Approximate values from a learned model for real and hypothetical materials

With ML-r2SCAN and r2SCAN+rVV10, we obtain for rhombohedral SnBa8P2I6 (R-3m) an ionic dielectric constant of 6.2.
With ML-r2SCAN+rVV10, we obtain for CsLaGeS4 (I222) a net magnetization of 0.000 Bohr magnetons per atom.